Machine-learning estimates, not calculations

crystal; symmetry; case; theory; remark; result
zinc-blende BAs; -; Si_B-F_i pair; ML-estimated HSE06; -; energy gain upon Si_B(+1) + F_i(-1) → Si_B–F_i(0) 0.71 eV
ZnTe; -; C_Te–V_Te complex in charge state 0, zinc-blende; ML-predicted r2SCAN; -; activation energy for migration 1.92 eV
α-Al2O3; R-3c; Fe on Al's site next to Ga on O's site; ML-HSE06; -; equilibrium binding energy at mid-gap 1.83 eV
hexagonal La2O3; -; 1NN complex of substitutional As on the La site with B at a site normally held by La; ML-estimated HSE06; shallow levels aren't counted; +3/+2 thermodynamic level (from VBM) 0.64 eV